Machine-learning estimates for possibly hypothetical materials (not simulated directly).

ML-r2SCAN run on (311)-oriented CeBaKSbO6 surface (F-43m), from the bulk band edges finished: VBM depth below vacuum = 5.63 eV
ML-r2SCAN run on (001)-oriented MoK2O4 surface (C2/m), from the bulk band edges finished: VBM depth below vacuum = 7.18 eV
ML-HSE06 run on Zn3P2O8 (Cmce), (130) surface, from the bulk band edges finished: VBM depth below vacuum = 8.66 eV
ML-r2SCAN run on (010)-oriented BaP2O6 surface (P212121), from the bulk band edges finished: VBM depth below vacuum = 8.84 eV
ML-r²SCAN+U+rVV10 run on Cs2WI3Cl3 (I-4), (110) surface, from the bulk band edges finished: VBM depth below vacuum = 5.86 eV
ML-r²SCAN+rVV10 run on RbSbTe2 (C2/c), (010) surface, from the bulk band edges finished: VBM depth below vacuum = 4.17 eV
ML-HSE06 run on Ag2AlBO4 (I-4), (100) surface, from the bulk band edges finished: VBM depth below vacuum = 6.75 eV
ML-HSE06 run on (111)-oriented C18H32TiN2O8P2 surface (P-1), from the bulk band edges finished: VBM depth below vacuum = 6.42 eV
ML-HSE06 run on BaGeSiSe4 (P21/m), (001) surface, from the bulk band edges finished: VBM depth below vacuum = 5.44 eV
ML-r2SCAN run on (001)-oriented InCdMg5NaO8 surface (P-1), from the bulk band edges finished: VBM depth below vacuum = 4.70 eV
ML-r²SCAN+U run on (01-18)-oriented MnSrF6 surface (R-3m), from the bulk band edges finished: VBM depth below vacuum = 9.55 eV
ML-HSE06 run on (133)-oriented VAuRb2S4 surface (Fddd), from the bulk band edges finished: VBM depth below vacuum = 5.16 eV
ML-r2SCAN run on (110)-oriented SrO2 surface (Pa-3), from the bulk band edges finished: VBM depth below vacuum = 3.91 eV
ML-HSE06 run on (11-20)-oriented BeO surface (P63mc), from the bulk band edges finished: VBM depth below vacuum = 8.49 eV
ML-r2SCAN run on (331)-oriented VSr6O8 surface (Fm-3m), from the bulk band edges finished: VBM depth below vacuum = 2.55 eV
ML-r²SCAN+U run on (100)-oriented VLaSrO4 surface (I4mm), from the bulk band edges finished: VBM depth below vacuum = 2.71 eV